formula & functional & areal energy density of the interface [J/m²] \\
\hline
La5Si3/c-BN(001) interface & ML-r²SCAN & 2.95 \\
OsO2/BeTe(110) interface & ML-r²SCAN & -3.08 \\
Hf3Si2/SiGe(110) interface & ML-r²SCAN & 1.05 \\
AuSb2/Si(001) interface, with segregated Au & ML-r²SCAN & 0.68 \\
Nb3Ga2/Ga2AsSb(001) interface & ML-r²SCAN & 0.92 \\
NbSi2/c-BN(001) interface & ML-r²SCAN & 4.27 \\
LaB6/β-Ga2O3(001) interface & ML-r²SCAN & -0.57 \\
NbSn2/CdS(000-1) interface & ML-r²SCAN & 0.48 \\